# Surrogate-model predictions for known or invented materials

Calculations on the (101) InOsBi₂ surface (space group #129) with ML-r2SCAN yield a work function Φ of 4.02 eV.
Calculations on the (001) As₁₂WO₃₃ surface (space group #5) (from the bulk band edges) with ML-r2SCAN yield an E_vac − E_VBM of 9.35 eV.